Values estimated by a neural network (not first-principles results).

LaY4AgS8 (P-43m)
functional: ML-DFT (r2SCAN)
remark: without LO-TO splitting
highest Γ-point phonon frequency: 327 cm⁻¹

Pt15TaN16 (Fmm2)
functional: ML-DFT (r2SCAN)
shear modulus G: 71 GPa